ML estimates for possibly hypothetical materials (not first-principles results):

[ML-r2SCAN+rVV10] rhombohedral Y₈W₃PSe₃ [No. 166]: lowest plasmon frequency = 15.8 eV
[ML-DFT (r2SCAN)] tetragonal AuGe₅Se₄ [No. 139]: lowest plasmon frequency = 17.1 eV
[ML-DFT (r2SCAN)] hexagonal Zr-Zn-Ni-Ru compound ZrZn₆Ni₅Ru [No. 189]: lowest plasmon frequency = 14.0 eV
[ML-DFT (r2SCAN)] Sc2CoRh [Fm-3m]: lowest plasmon frequency = 12.0 eV
[ML-DFT (r2SCAN)] Y4AuBrN [Pm]: lowest plasmon frequency = 12.8 eV
[ML-DFT (r2SCAN)] orthorhombic Ca-Ho-Al compound CaHo₂Al [No. 62]: lowest plasmon frequency = 12.0 eV
[ML-DFT (r2SCAN)] Sr2Pd3IrIn4 [I4/mmm]: lowest plasmon frequency = 11.0 eV
[ML-DFT (r2SCAN)] monoclinic barium gold gallium antimonide Ba₂Au₆GaSb [No. 12]: lowest plasmon frequency = 9.7 eV
[ML-DFT (r2SCAN)] tetragonal Ba-Ag-Au compound Ba₂Ag₃Au₅ [No. 115]: lowest plasmon frequency = 8.2 eV
[ML-DFT (r2SCAN)] Y5Au [P4/mmm]: lowest plasmon frequency = 11.8 eV
[ML-DFT (r2SCAN)] monoclinic Ba-La-Y-Pd compound Ba₂LaY₃Pd₆ [No. 12]: lowest plasmon frequency = 9.9 eV
[ML-DFT (r2SCAN)] orthorhombic Ca-Zr compound Ca₂Zr [No. 69]: lowest plasmon frequency = 9.8 eV
[ML-DFT (r2SCAN)] tetragonal Mg-Pd-Al compound Mg₂PdAl [No. 123]: lowest plasmon frequency = 12.8 eV
[ML-DFT (r2SCAN)] rhombohedral La₅Mn₃Cu₇SiAu₆ [No. 160]: lowest plasmon frequency = 12.0 eV
[ML-DFT (r2SCAN)] hexagonal Sc-Pt-In compound Sc₃PtIn₅ [No. 189]: lowest plasmon frequency = 12.6 eV
[ML-r2SCAN+rVV10] tetragonal strontium silver indium antimonide Sr₂Ag₄InSb₃ [No. 115]: lowest plasmon frequency = 11.5 eV
[ML-r2SCAN+rVV10] monoclinic Ag₂TeSe [No. 8]: lowest plasmon frequency = 12.4 eV
[ML-DFT (r2SCAN)] cubic manganese nitride Mn₄N₃ [No. 221]: lowest plasmon frequency = 12.1 eV
[ML-DFT (r2SCAN)] rhombohedral Au-Ga-Sn compound Au₆GaSn [No. 148]: lowest plasmon frequency = 10.9 eV
[ML-DFT (r2SCAN)] hexagonal Cr-Al compound CrAl₂ [No. 191]: lowest plasmon frequency = 17.1 eV
[ML-DFT (r2SCAN)] monoclinic Ni-Ir-In compound NiIr₅In₆ [No. 10]: lowest plasmon frequency = 14.4 eV
[ML-DFT (r2SCAN)] Ta7Cr [R-3m]: lowest plasmon frequency = 23.2 eV
[ML-DFT (r2SCAN)] cubic Mg-Cu-Ga compound MgCu₄Ga [No. 216]: lowest plasmon frequency = 13.0 eV
[ML-DFT (r2SCAN)] monoclinic Ca-Ag-Ga compound Ca₃AgGa₃ [No. 12]: lowest plasmon frequency = 11.9 eV